Machine-learning estimates, not calculations

[surrogate r²SCAN+rVV10] InBO₃(101̄1) on top of CsCuO(100): W_sep = 1.3 J/m2
[surrogate r²SCAN+rVV10] Ta₄AlC₃(0001) on top of LiH(100) (remark: this method failed a lab check: work of separation): W_sep = 2 J/m2
[surrogate r²SCAN+rVV10] BaAg₂(011) on top of Zr₅Te₆(101̄1): W_sep = 0.8 J/m2
[surrogate r²SCAN+rVV10] I4/m Ti5Se4(100) on Fd-3m Ti2C(110): W_sep = 2 J/m2
[surrogate r²SCAN+rVV10] NiO(100) on top of Rh₂S₃(010): W_sep = 1 J/m2
[surrogate r²SCAN+rVV10] ZrPtGe(001) on top of cubic ZnS(111)A (remark: this method failed a lab check: work of separation): W_sep = 1.8 J/m2
[surrogate r²SCAN+rVV10] ZnTe(110) on top of NiFe₂O₄(100) [spinel (110)]: W_sep = 1.2 J/m2
[surrogate r²SCAN+rVV10] TaRu(111) on top of KErS₂(101̄4) (remark: this method failed a lab check: work of separation): W_sep = 1.7 J/m2
[surrogate r²SCAN+rVV10] Bi₂Te₃(0001) on top of BaMg₂As₂(0001): W_sep = 0.5 J/m2
[surrogate r²SCAN+rVV10] Mo₃Ge(111) on top of GdVO₄(100) (remark: this method failed a lab check: work of separation): W_sep = 1.7 J/m2
[surrogate r²SCAN+rVV10] ZnF₂(110) on top of MgF₂(100): W_sep = 0.8 J/m2
[surrogate r²SCAN+rVV10] TaIr₃(100) on top of CsPbCl₃(110) (remark: this method failed a lab check: work of separation): W_sep = 1 J/m2
[surrogate r²SCAN+rVV10] Fe₃O₄(110) on top of LaLuO₃(100) (remark: this method failed a lab check: work of separation): W_sep = 2.5 J/m2
[surrogate r²SCAN+rVV10] Cmcm Hf3AlN(021) on P-3m1 Ta2C(10-10): W_sep = 5.5 J/m2
[surrogate r²SCAN+rVV10] MgSiN₂(010) on top of Bi₂O₃(010): W_sep = 0.9 J/m2
[surrogate r²SCAN+rVV10] ErSb(100) on top of LiO(101̄2) (remark: this method failed a lab check: work of separation): W_sep = 2.5 J/m2
[surrogate r²SCAN+rVV10] Pt₂Si(101) on top of ErMg(111): W_sep = 3.6 J/m2
[surrogate r²SCAN+rVV10] InSb(110) on top of NiF₂(110): W_sep = 0.7 J/m2
[surrogate r²SCAN+rVV10] Sr₃P₂O₈(0001) on top of La₄Ti₃O₁₂(0001): W_sep = 1.7 J/m2
[surrogate r²SCAN+rVV10] tetragonal MoO₂(101) on top of InF₃(011̄2) (remark: this method failed a lab check: work of separation): W_sep = 1.8 J/m2
[surrogate r²SCAN+rVV10] TiB₂(101̄2) on top of Hf(101̄1): W_sep = 5.4 J/m2
[surrogate r²SCAN+rVV10] RbCaF₃(110) on top of RuSb₂(110): W_sep = 0.4 J/m2
[surrogate r²SCAN+rVV10] MoSe₂(0001) on top of RbNdSe₂(0001): W_sep = 0.3 J/m2
[surrogate r²SCAN+rVV10] P63mc Ru7B3(0001) on P-3m1 SrZn2As2(0001) (remark: this method failed a lab check: work of separation): W_sep = 2.9 J/m2